Estimated by a model fitted to DFT

ML-estimated HSE06 run on GeO2 in P42/mnm, +3 state of Br_O bound to a nearest-neighbour O vacancy, rutile finished: migration enthalpy = 2.61 eV
ML-predicted HSE06 run on zircon (ZrSiO4), Mg substituting for Zr in the first coordination shell of a vacancy on the O sublattice finished: binding energy evaluated at mid-gap = 1.92 eV
estimated HSE06 run on bixbyite In2O3 in Ia-3, Si_O-O_i pair (remark: shallow levels aren't counted) finished: location of ε(+4/+2) above the valence band edge = 1.66 eV
estimated HSE06 run on monoclinic Ga2O3, single Mo atom replacing Ga with P at a site normally held by O as its nearest neighbour finished: pair binding energy at total charge +7 = -2.28 eV
ML-estimated HSE06 run on theta-Al2O3, Mg at an Al site next to Mn on the Al site (remark: shallow levels aren't counted) finished: ε(+1/0) − E_V = 1.07 eV
ML-predicted HSE06 run on wurtzite GaN in P63mc, Sr_Ga-K_i pair finished: reaction energy gain for Sr_Ga(-1) + K_i(+1) → Sr_Ga–K_i(0) = 0.65 eV
ML-estimated HSE06 run on zinc-blende ZnS in F-43m, substitutional Ga on the Zn site as a nearest neighbour of Ca at a site normally held by Zn (remark: shallow levels aren't counted) finished: ε(+1/-1) referenced to the valence band edge = 3.1 eV
ML-predicted HSE06 run on HfO2 in Pca21, Mn at an interstitial site with an interstitial Ni atom as its nearest neighbour (remark: shallow levels aren't counted) finished: energy of the -3/-4 transition above the valence band top = 5.92 eV
ML-estimated HSE06 run on rutile SnO2, 1NN complex of Mg substituting for Sn with Si at a site normally held by Sn finished: fixed-charge binding energy (q = +1) = 1.09 eV
ML-estimated r2SCAN run on CoSi2, Si-site Cl with an adjacent Si vacancy, fluorite-type finished: rate-limiting migration barrier = 2.11 eV
estimated r2SCAN run on wurtzite AlN, mobile interstitial As [+3] finished: migration enthalpy = 1.63 eV
surrogate HSE06 run on sinoite (Si2N2O), W_Si substitution beside P substituting for O finished: association energy for P_O(-1) + W_Si(-1) → P_O–W_Si(-2) = -0.08 eV
ML-estimated HSE06 run on α-quartz SiO2, Be_Si substitutional defect paired with the H interstitial at nearest-neighbour distance finished: neutral binding energy = 6.05 eV
estimated HSE06 run on zinc-blende InP, complex of Hf in place of one In atom and Sn on the In site finished: binding energy (positive if they attract) (between neutral defects) = -0.29 eV
estimated HSE06 run on CaF2 in Fm-3m, substitutional P on the F sublattice next to a P atom occupying a F site finished: reaction energy gain for P_F(0) + P_F(+1) → P_F–P_F(+1) = 4.53 eV
estimated HSE06 run on BeO in P63mc, Te migration by the vacancy mechanism, wurtzite, on O's site, paired with a vacancy of O, charge +2 finished: migration barrier = 3.96 eV